Estimates for ideal, clean interfaces

| compound | functional | remark | result |
|---|---|---|---|
| SnSe(100) [Pnma] on BeSe(110) [F4̄3m] | ML-predicted r2SCAN+rVV10 | - | work of separation (WoS) 0.28 J/m² |
| Pt(001) on N-terminated Ta₂N(112̄1) | ML-predicted r2SCAN+rVV10 | this method has passed no lab check, and failed one on pairs that react | interfacial cleavage energy 3.3 J/m² |
| Pnma Pt2Ge3(100) on P-31m Ta2N(10-10) | ML-predicted r2SCAN+rVV10 | - | work of separation (WoS) 3.45 J/m² |
| Rh(111) [Fm3̄m] on La(0001) [P6₃/mmc] | ML-predicted r2SCAN+rVV10 | - | work of separation (WoS) 4.37 J/m² |
| Ti₃SiC₂(0001) [P6₃/mmc] on SrPd₅(0001) [P6/mmm] | ML-predicted r2SCAN+rVV10 | - | work of separation (WoS) 5.7 J/m² |
| Pd₃Te₂(110) [Cmcm] on PbI₂(0001) [P6₃mc] | ML-predicted r2SCAN+rVV10 | this method failed a lab check: work of separation | work of separation (WoS) 0.21 J/m² |
| ErMg(110) [Pm3̄m] on ZrGe₂(001) [Cmcm] | ML-predicted r2SCAN+rVV10 | - | work of separation (WoS) 2.59 J/m² |
| Fd-3m TiW(110) [bcc (110)] on R-3m HgIn(11-20) | ML-predicted r2SCAN+rVV10 | - | work of separation (WoS) 2.45 J/m² |
| NbTe₄(111) [P4/mcc] on Au(100) [Fm3̄m] | ML-predicted r2SCAN+rVV10 | - | work of separation (WoS) 1.28 J/m² |
| Pd₃S(001) [Cmcm] on HfRu(100) [Pm3̄m] | ML-predicted r2SCAN+rVV10 | - | work of separation (WoS) 5.03 J/m² |
| Mg₃Nb₆O₁₁(0001) [P3̄m1] on Cu₂O(111) [Pn3̄m] | ML-predicted r2SCAN+rVV10 | - | work of separation (WoS) 1.58 J/m² |
| PtGe₂(010) [Pnnm] on RbI(100) [Fm3̄m] | ML-predicted r2SCAN+rVV10 | this method failed a lab check: work of separation | work of separation (WoS) 0.3 J/m² |